Surrogate-model predictions for materials that may not exist:

Formula & Space group & System & Method & Remark & Result \\
\hline
bismuth sulfate (Bi$_{2}$(SO$_{4}$)$_{3}$) & R-3 & oxygen vacancy hopping, ion charge: 2, path: the easiest & ML-r2SCAN on a learned potential's paths & - & migration barrier 0.67 eV \\
Mg4PtZn & F-43m & - & ML-DFT (r2SCAN) & - & heat of formation -0.41 eV/atom \\
MnV$_{2}$CrB$_{6}$ & Cm & - & ML-r2SCAN+D4 & - & compression modulus 260 GPa \\
SrYKSe$_{3}$ & Cmcm & (010) facet, from the bulk band edges & ML-r2SCAN+rVV10 & - & IP 3.49 eV \\
a-Ge–Se–S (14 at.% Ge, 52 at.% Se and 34 at.% S) & - & - & ML-r2SCAN+rVV10 & a learned potential made the glass & elastic modulus (E) 11.4 GPa \\
KBaScSiO5 & P63/mmc & - & ML-hybrid DFT (HSE06) & - & predicted energy band gap 4.91 eV \\
BaCdAlTaO6 & F-43m & - & ML-r2SCAN, quasi-harmonic to first order & - & α$_{V}$/3 at room temperature (r2SCAN) 8.7 ppm/K \\
P2/c GdTaO$_{4}$ (001)/P4$_{2}$/nmc HfO$_{2}$ (101) & - & - & ML-r2SCAN+rVV10 with HSE06 band edges & 4f levels left out & valence-band edge of GdTaO$_{4}$ above that of HfO$_{2}$ -0.21 eV \\